# Learned estimates of DFT results (not simulated directly)

When Te substituting for Bi in SrBi2O4 (space group C2/m, #12) is calculated with an ML model of the study of a defect (r2SCAN+rVV10, against HSE06's band edges) (remark: further charges may be stable), the defect formation enthalpy at mid-gap EF under the growth conditions most favourable to the defect is 0.3 eV.
We ran ML-HSE06 on TlIn7GeTe2S11 (space group Cmcm, #63) and found that its electronic dielectric constant is 7.0.
We ran ML-r2SCAN on a ScCu gate on amorphous SiO2 (remark: a learned potential made the glass; this method failed a lab check) and found that its Φm,eff is 3.4 eV.
When the Ga0.4375Al0.5625As–ZnTe0.0625Se0.9375 heterointerface, strained to Ge (110) is calculated with ML-HSE06+SOC (remark: this method failed a lab check), the VBO (Al0.5625Ga0.4375As relative to ZnSe0.9375Te0.0625) is 0.6 eV.
When a Se monovacancy in ordered CaSe0.75S0.25 (space group R3m, #160) (under the most favorable growth conditions for the defect) is calculated with ML-r2SCAN+rVV10 with HSE06 band edges (remark: further charges may be stable), the formation energy (EF = Eg/2) is 0.6 eV.
We ran an ML model of a dielectric-dependent hybrid+SOC on the LaScO3–PbZrO3 heterointerface, strained to PbHfO3 (001) (remark: this method failed a lab check) and found that its CBO (PbZrO3 relative to LaScO3) is -1.8 eV.
We ran ML-r2SCAN+rVV10 with HSE06 band edges on YSi(001)/PbTi3O7(100) (remark: this method failed a lab check) and found that its electron barrier height is 0.4 eV.
When a Tl3Sr gate on amorphous ZrO2 is calculated with ML-r2SCAN (remark: a learned potential made the glass), the W_sep (unrelaxed) is 1.4 J/m².
When FeS2(100)/GeSb2Te4(0001) is calculated with ML-r2SCAN+rVV10 with HSE06 band edges, the VBO (FeS2 relative to GeSb2Te4) is -1.3 eV.
When a-Si0.45In0.29Sn0.21Mg0.05O1.805 is calculated with ML-r2SCAN+rVV10 (remark: a learned potential made the glass), the modulus of elasticity is 89 GPa.
We ran ML-r2SCAN on ZrCo2SiC (space group Cmcm, #63) and found that its ΔEf is -0.5 eV per atom.
When GaSb(110)/LaInO3(100) is calculated with ML-r2SCAN+rVV10 (remark: this method failed a lab check), the work of separation (WoS) is 1.0 J/m².
We ran ML-r2SCAN+U on Ni4AlGaTi9O25 (space group P21) and found that its modulus of rigidity is 85 GPa.
We ran ML-evGW0 on barium tungstate (space group I4_1/a, #88) and found that its predicted bandgap energy is 7.7 eV.
When the ZnSe–Sn0.0625Si0.9375 heterointerface, strained to GaAs (110) is calculated with ML-HSE06+SOC (remark: this method failed a lab check), the VBO (ZnSe relative to Si0.9375Sn0.0625) is -1.0 eV.
We ran ML-r2SCAN+rVV10 on c-BN(110)/LaCuO3(10-14) (remark: this method failed a lab check) and found that its work of separation (WoS) is 2.3 J/m².
When ordered NbIrGe0.5Si0.5 (space group Pm, #6) is calculated with ML-r2SCAN, the average electron effective mass is 0.3 mₑ.
When Li2CrO3 (space group C2/m, #12) is calculated with ML-r2SCAN, the high-frequency dielectric constant ε∞ (r2SCAN) is 5.6.
We ran ML-r2SCAN on Na2Mo6C9 (space group P-62m, #189) and found that its ΔEf is 0.1 eV per atom.
We ran ML-r2SCAN on Y5Co2Al (space group I4/mcm, #140) and found that its modulus of rigidity is 20 GPa.
When the (011) facet of Ni2InSb3 (space group Imm2, #44) is calculated with ML-r2SCAN+rVV10, the surface energy is 0.8 J/m².
We ran ML-r2SCAN+rVV10 on Nd5Sb4Te (space group I4/m) and found that its bulk elastic modulus is 63 GPa.
We ran ML-r2SCAN on Ag2CdSiSeS3 (space group Cm) and found that its electronic dielectric constant is 6.2.
When the (001) facet of HfFeCuH (space group P4/nmm, #129) is calculated with ML-PBEsol, the surface energy is 1.9 J/m².
When SiS2(110)/Sr2Si(001) is calculated with ML-r2SCAN+rVV10 (remark: this method failed a lab check), the work of separation (WoS) is 0.5 J/m².
We ran ML-r2SCAN on Au5Sn on SiGe(001) and found that its areal energy density of the interface is 0.3 J/m².
We ran ML-r2SCAN on Zr4Si7TeMo35P17 (space group C2/m, #12) and found that its modulus of rigidity is 108 GPa.
We ran ML-r2SCAN+rVV10 on I-42d CdGeAs2(100) on Immm RbO(011) (remark: this method failed a lab check) and found that its work of separation (WoS) is 0.3 J/m².
When amorphous Co55B29Zr16 is calculated with ML-r2SCAN (remark: a learned potential made the glass; the modulus is about 15% above a fully relaxed glass's), the modulus of elasticity is 183 GPa.
We ran ML-r2SCAN+rVV10 on the (111) facet of Hg3In2Te6 (space group C2, #5) and found that its IP is 5.3 eV.
When ordered Ca3Bi2Sb0.5P0.5 (space group P3m1, #156) is calculated with ML-r2SCAN+rVV10, the modulus of rigidity is 20 GPa.
We ran ML-r2SCAN on the (10-10) facet of SrHgPb (space group P6_3mc, #186) and found that its surface energy is 0.7 J/m².